crystal & theory & remark & effective work function of the metal on the dielectric [eV] \\
\hline
a-Al2O3 with a Zr3Au overlayer & ML-r²SCAN & a learned potential made the glass; this method failed a lab check & 3.7 \\